Am$_6$MoO$_{12}$ (R$\bar{3}$, No. 148), Am vacancy diffusion, ion charge: 3, path: the easiest | ML-HSE06 on a learned potential's paths | E$_{mig}$: 2.10 eV
Sr3Cd2As2Se2 (R-3m), As migration by the interstitial mechanism, charge: 1, path: the easiest | ML-HSE06 on a learned potential's paths | E$_{mig}$: 0.60 eV
La$_2$ScCd$_2$CuSi$_3$S$_{12}$ (P$\bar{1}$, No. 2), S diffusing interstitially, path: the easiest | ML-r²SCAN+rVV10 on a learned potential's paths | E$_{mig}$: 0.68 eV
La$_2$O$_3$ (Ia$\bar{3}$, No. 206), La vacancy diffusion, ion charge: 3, path: the easiest | ML-HSE06 on a learned potential's paths | E$_{mig}$: 2.11 eV
Mg3P4 (Fdd2), Mg migration by the vacancy mechanism, path: the easiest | ML-r²SCAN+rVV10 on a learned potential's paths | E$_{mig}$: 0.79 eV
Na5Sc3V2GaN9 (P21/c), N migration by the vacancy mechanism, charge: -3, path: the easiest | ML-r²SCAN on a learned potential's paths | E$_{mig}$: 1.35 eV
Sr$_2$Bi$_2$O$_5$ (Pnma, No. 62), Sr vacancy diffusion, ion charge: 2, path: the easiest | ML-r²SCAN on a learned potential's paths | E$_{mig}$: 1.29 eV
Ca$_2$HgZnS$_4$ (I$\bar{4}$, No. 82), Hg vacancy diffusion, ion charge: 2, path: the easiest | ML-HSE06 on a learned potential's paths | E$_{mig}$: 0.78 eV
Cr$_4$Mo$_8$Ir$_3$W$_{21}$ (I4, No. 79), W diffusing interstitially, path: the easiest | ML-r²SCAN on a learned potential's paths | E$_{mig}$: 0.68 eV
Au$_2$VSb (I4/mmm, No. 139), Au vacancy diffusion, path: the easiest | ML-r²SCAN on a learned potential's paths | E$_{mig}$: 0.55 eV
MgFeGa (Pbcm, No. 57), Mg vacancy diffusion, path: the easiest | ML-r²SCAN on a learned potential's paths | E$_{mig}$: 0.63 eV
ZnBe$_4$O$_5$ (P2$_1$, No. 4), Zn vacancy diffusion, ion charge: 2, path: the easiest | ML-HSE06 on a learned potential's paths | E$_{mig}$: 0.94 eV